ML estimates for possibly hypothetical materials.

With ML-r2SCAN, we obtain for orthorhombic Y3Rh2Ge2 in Pbcm, orthorhombic a free-carrier plasma frequency of 1.86 eV.
Calculations on Y18Co3Au2Br35 in Pm with ML-r2SCAN+rVV10 yield an estimated energy band gap of 0.39 eV.
With ML-HSE06+SOC, we obtain for In0.9375Al0.0625As0.9375Sb0.0625/AlAs1−xSbx (x = 0.875) on InP(001) (remark: this method failed a lab check) a conduction band lineup (AlAs0.125Sb0.875 measured from In0.9375Al0.0625As0.9375Sb0.0625) of 0.99 eV.
With ML-r2SCAN+rVV10, we obtain for monolayer α-In2Se3 (tetrahedral In down) on Nb(110) an unrelaxed W_sep of 5.50 J m-2.